Surrogate-model predictions

Calculations on B migration by the vacancy mechanism in ZnTe in F-43m (zinc-blende, on Zn's site, paired with a vacancy of Zn, charge -1) with surrogate r2SCAN yield a migration enthalpy of 1.89 eV.
With ML-HSE06, we obtain for an Al_Hf substitution paired with a Re_Hf substitution in Hf0.5Zr0.5O2 in hafnia's polar orthorhombic form, with Hf and Zr in alternate (001) planes an association energy for Al_Hf(-1) + Re_Hf(+3) → Al_Hf–Re_Hf(+2) of 0.84 eV.